The following values are all machine-learning estimates of the named functional's results, rather than calculations or measurements. Some random noise has been added.

The ML-estimated r2SCAN number for the bulk-to-interface transfer energy (dopant energy at the best interface site minus that in the semiconductor) of the TaB (relaxed from COD 2310099)/SiGe(110) heterointerface hosting Se on a host lattice site (remark: an idealized interface) is -2.4 eV.
The entry for a single Cr interstitial at the buried interface of ZrGe-covered SiGe(110) (remark: an idealized interface) records the ML-estimated r2SCAN interface segregation energy (referenced to the dopant inside the semiconductor, negative if the best interface site attracts it) as -2.03 eV.
For the segregation energy (minimum dopant energy over interface sites minus its energy within the semiconductor) for the H interstitial sitting between the CaBi2 film and the SiGe(001) surface (remark: an idealized interface), the ML-estimated r2SCAN value is -1.25 eV.
When a single B atom replacing Si placed at the Cr3Si-on-SiGe(001) interface (remark: an idealized interface) is treated with ML-estimated r2SCAN, the segregation energy (negative when the best interface site is more stable than a site inside the semiconductor) is about -1.11 eV.
We consider an interface between Sn (white tin) and Si(111) containing substitutional Ga (remark: an idealized interface), for which the ML-estimated r2SCAN segregation energy (best interface site versus semiconductor bulk, negative values favour pile-up) is -0.4 eV.
Applied to a single S atom replacing Si at an interface site in the Nb3Ge/Si(001) stack (remark: an idealized interface), ML-estimated r2SCAN gives the minimum segregation energy (interface minus semiconductor interior, at the most favourable site) as -2.2 eV.
For Pt3Si (cementite type) on SiGe(110) with C substituting for Si at the interface (remark: an idealized interface), ML-estimated r2SCAN gives the energy of segregation (dopant at the optimal interface site minus dopant in the semiconductor) as -0.5 eV.
Applied to an extra O atom between lattice sites at the boundary between Si(110) and a film of TaC (rock salt) (remark: an idealized interface), ML-estimated r2SCAN gives the segregation energy per dopant atom as about -0.7 eV.
When the In_Si substitutional defect at the Si(110) face beneath a layer of NbB2 (remark: an idealized interface) is treated with ML-estimated r2SCAN, the segregation energy is -2.0 eV.
The interfacial segregation energy (energy at the preferred interface site, taking the semiconductor interior as zero) obtained with ML-estimated r2SCAN for an interstitial Ta atom at the interface of Si(001) with an overlayer of BaSi (remark: an idealized interface) is -1.53 eV.
The table lists the ML-estimated r2SCAN dopant segregation energy for one Te atom in place of a host Si atom at the interface that SiGe(110) forms with RhSi (remark: an idealized interface) as about -1.5 eV.
The ML-estimated r2SCAN result for the segregation energy per atom (most stable interface position minus a position inside the semiconductor) of the Ni interstitial at the buried interface of In0.9P0.1O1.6-covered Si(001) (remark: an idealized interface; a learned potential made the glass) is -0.3 eV.
We consider a single Se atom replacing Ge at the junction of Sb (arsenic type) and Ge(110) (remark: an idealized interface), for which the ML-estimated r2SCAN bulk-to-interface transfer energy (dopant energy at the best interface site minus that in the semiconductor) is -2.17 eV.
System: a single Co interstitial at the interface between Ir (fcc) and Si(110) (remark: an idealized interface); functional: ML-estimated r2SCAN; segregation energy: -2.1 eV.
